Crystal & Symmetry & Theory & Remark & Result \\
\hline
HfIr$_{3}$/Ge(001) contact & - & ML-r2SCAN with HSE06 band edges & this method failed a lab check & electron barrier height 0.54 eV \\
Ba4Ir3Ge & Pmm2 & ML-DFT (r2SCAN) & - & predicted E$_{gap}$ 0.00 eV \\